ML-r2SCAN+U predicts that CsF6InNi in No. 74 has a hole density-of-states effective mass of 8.2 m_e.
ML-HSE06 hybrid DFT gives Ag5BaCeF14Fe in No. 1 an estimated minimum direct energy gap of 2.10 eV.